Machine-learning estimates, not calculations

Cmcm HfSi2(001) on Pnma ScAlO3(001) by estimated r2SCAN+rVV10 (remark: this method failed a lab check: work of separation) -> interface separation energy 1.34 J m-2
P-3m1 Ta2C(0001) on Imm2 Cu2GeTe3(121) by estimated r2SCAN+rVV10 -> interface separation energy 2.94 J m-2
orthorhombic BaSiO3 (001)/tetragonal PbClF (001) by estimated r2SCAN+rVV10 -> interface separation energy 0.44 J m-2
Ti (0001)/Si-terminated V3Si (111) (A15 structure) by estimated r2SCAN+rVV10 (remark: this method has passed no lab check, and failed one on pairs that react) -> work of interfacial separation per unit area 4.35 J m-2